Surrogate-model predictions

We ran estimated HSE06 on the Pd-N pair (Pd_{C}–N_{i}) in 4H-silicon carbide (remark: shallow levels aren't counted) and found that its (0/−) CTL below the CBM is 1.21 eV.
When vacancy-mediated Sr diffusion on the B sublattice in boron nitride (BN) in F-43m, no. 216 (zinc-blende, q = -4) is calculated with surrogate r2SCAN, the migration barrier is 3.55 eV.
When the Na-F pair (Na_{Ga}–F_{i}) in IGZO (InGaZnO4) in P2/m, no. 10 (modeled as an ordered alloy) is calculated with ML-estimated HSE06 (remark: shallow levels aren't counted), the (+/0) CTL above the VBM is 0.43 eV.
We ran surrogate HSE06 on the Cr-Li pair (Cr_{i}–Li_{i}) in low quartz (silica) and found that its binding energy E_b for (Cr_{i}–Li_{i})^3+ from Cr_{i}^2+ + Li_{i}^+ (> 0 is attractive) is -1.65 eV.
When Cl on S's site next to Zn on W's site in 2H-WS2 in P63/mmc is calculated with ML-HSE06 (remark: shallow levels aren't counted), the (−/2−) CTL below the CBM is 0.84 eV.
We ran ML-HSE06 on the Nb-W pair (Nb_{Zr}–W_{Zr}) in monoclinic zirconia and found that its binding energy E_b for (Nb_{Zr}–W_{Zr})^0 from Nb_{Zr}^0 + W_{Zr}^0 (> 0 is attractive) is 0.09 eV.
When Ag on Hf's site next to S on O's site in monoclinic HfO2 in P21/c is calculated with surrogate HSE06 (remark: shallow levels aren't counted), the (+/−) CTL below the CBM is 3.27 eV.
We ran ML-estimated HSE06 on the Ba-vacancy pair (Ba_{Ga}–V_{N}) in wurtzite gallium nitride and found that its binding energy E_b for neutral pair from neutral constituents (> 0 is attractive) is 4.22 eV.
We ran ML-estimated HSE06 on Al on Ga's site next to Cl on As's site in zinc-blende GaAs in F-43m and found that its binding energy E_b for (Al_{Ga}–Cl_{As})^0 from Al_{Ga}^0 + Cl_{As}^0 (> 0 is attractive) is 0.36 eV.
When Mo on In's site next to interstitial Be in bixbyite In2O3 in Ia-3 is calculated with ML-predicted HSE06, the binding energy E_b for (Mo_{In}–Be_{i})^4+ from Mo_{In}^2+ + Be_{i}^2+ (> 0 is attractive) is -1.42 eV.
We ran ML-estimated HSE06 on Be on Al's site next to Ge on Al's site in α-Al2O3 in R-3c and found that its binding energy E_b for (Be_{Al}–Ge_{Al})^2- from Be_{Al}^- + Ge_{Al}^- (> 0 is attractive) is -0.25 eV.
We ran ML-predicted HSE06 on the Ga-Na pair (Ga_{Cu}–Na_{Cu}) in cuprous oxide (Cu2O) in Pn-3m, no. 224 and found that its binding energy E_b for (Ga_{Cu}–Na_{Cu})^2+ from Ga_{Cu}^2+ + Na_{Cu}^0 (> 0 is attractive) is 0.13 eV.